ML estimates for real and hypothetical materials (not first-principles results)

MnO2Sr in No. 166 by ML-r²SCAN+U => electron mass (in the ab plane) 0.41 m_e
HfMn5N6 in No. 12 by ML-r²SCAN => elastic constant (C44) 116.5 GPa
Ca2O5Y2 in No. 33 by ML-r²SCAN and HSE06 => strongest infrared line 298 cm-1
CaSc3Ga4 in P4/mmm by ML-r²SCAN => universal anisotropy index 3.7
MgPdTeO6 in P-31c, at 300 K by ML-r²SCAN => lattice thermal conductivity in 100 nm grains 9.4 W/(m K)
α-BaHfO8P2, sulfur incorporated on the oxygen sublattice, in the growth that favours it most by ML-r²SCAN with HSE06 band edges (remark: further charges may be stable) => formation energy with Fermi level at valence band top (charge 0) 0.82 eV
Be4V8Co2Si3 in Cmmm by ML-r²SCAN => net moment 0.001 μB per atom
I4K2NaRb in No. 10 by ML-r²SCAN+rVV10 shifted to the HSE06 gap => direct absorption at 589 nm 0.0 per μm
F-43m GaP(110) on P21/m ZrSe3(001) by ML-r²SCAN+rVV10 with HSE06 band edges => conduction offset (film less substrate) 1.44 eV
PdRhZn in No. 12 by ML-r²SCAN => interband ε2 (2 eV) 21.5
Li3VO4 in P2/c, (10-1) surface by ML-r²SCAN => filled surface states above valence top 0.327 eV
Ca2Ga3GePt4 in No. 115 by ML-r²SCAN => volume 18.5 Å³ per atom